Estimates for ideal, clean interfaces

Formula & Theory & Remark & Interfacial work of separation [J/m²] \\
\hline
Ce(111)/Sr-terminated SrZrO₃(010) stack & surrogate r²SCAN+rVV10 & this method failed a lab check: a work of adhesion's change between two substrates & 1.34 \\
I4/mcm CuAl₂(101) covered by I4/mmm Pt₂Si(101) & surrogate r²SCAN+rVV10 & - & 2.82 \\
Fm-3m KCl(100) covered by Imm2 Cu₂GeTe₃(010) & surrogate r²SCAN+rVV10 & this method failed a lab check: work of separation & 0.2 \\
Cmcm VB(010) covered by Fm-3m YSe(100) & surrogate r²SCAN+rVV10 & - & 1.88 \\
R-3c LaAlO₃(10-14) covered by Pbcn CaNb₂O₆(010) & surrogate r²SCAN+rVV10 & - & 1.64 \\
Ca(111)/corundum-structured Al₂O₃(0001) stack & surrogate r²SCAN+rVV10 & this method failed a lab check: a work of adhesion's change between two substrates & 1.65 \\
Pm-3m SmRh(110) on I-4 Ni3P(110) & surrogate r²SCAN+rVV10 & - & 2.79 \\
Fm-3m SrO(100) covered by R-3c Fe₂O₃(01-12) & surrogate r²SCAN+rVV10 & - & 2.06 \\